None of the values below was calculated or measured; each is a machine-learned estimate of what the named method would yield. Some random noise has been added.

What does ML-estimated r²SCAN+rVV10 give for the film-substrate work of separation (including relaxation, with the impurity remaining on the surface where it is more stable) of the Rh(111)/CaCO3(10-14) (calcite structure) interface with C at a coverage of 2/3 ML (remark: this method failed a lab check: a work of adhesion's change between two substrates)? 0.47 J/m².
For Pt on Ge's site next to interstitial H in diamond-cubic Ge (Fd-3m), ML-estimated hybrid DFT (HSE06) gives the E_b for neutral pair from neutral constituents (energy released on pairing) as 1.6 eV.
The predicted segregation energy (best interface site versus semiconductor bulk, negative values favour pile-up) for the Fe interstitial at the plane of contact between NbB and Si(100) (remark: an idealized interface), using ML-estimated DFT (r2SCAN), is -2.5 eV.
Entry for B occupying one Si site at the TaNi2Ga/Si(110) interface (remark: an idealized interface): ML-estimated DFT (r2SCAN) minimum segregation energy (interface minus semiconductor interior, at the most favourable site) = about -0.5 eV.
The ML-estimated DFT (r2SCAN) relaxed adhesion energy (work per area to split the interface, minimized over which surface keeps the impurity) for Tl(0001) in contact with TaC(001) (rock salt structure) across an interface containing F at 13.1 atoms per nm² (remark: not checked against measurements) is about 1.2 J/m².
The ML-estimated hybrid DFT (HSE06) value of the binding energy (positive if they attract) (between neutral defects) for a boron–silver defect pair (B(i)–Ag(i)) in tetragonal germanium(IV) oxide is 0.34 eV.
As for diamond cubic Si (Fd-3m, no. 227) containing one vanadium atom in an interstitial position attached to a vacancy whose nearest neighbours include one N (remark: all defects neutral), the interstitial-to-cluster binding energy with ML-estimated hybrid DFT (HSE06) comes out at 3.5 eV.
With exchange and correlation described by ML-estimated hybrid DFT (HSE06), the interstitial-to-cluster binding energy for an interstitial Pt atom bound to a monovacancy with four Mg substituted in its first shell in diamond cubic Si (Fd-3m) (remark: all defects neutral) is about 2.8 eV.
Based on ML-estimated DFT (r2SCAN), the segregation energy (negative when the best interface site is more stable than a site inside the semiconductor) for an extra Ti atom between lattice sites at the plane of contact between LaH2 (relaxed from COD 1538926) and Si(111) (remark: an idealized interface) is estimated at -0.1 eV.
ML-estimated r²SCAN+rVV10 puts the relaxed adhesion energy (work per area to split the interface, minimized over which surface keeps the impurity) for an interface holding Cl at a dose of 2.6e14 cm^-2 between AgMg(110) and MoB(112) (α-MoB structure) (remark: this method has passed no lab check, and failed one on pairs that react) at 1.53 J/m².
